ordered MgTe₀.₈S₀.₂ [No. 156], T = 300 K | ML-r2SCAN+rVV10 | isotopically pure lattice thermal conductivity 6.8 W/mK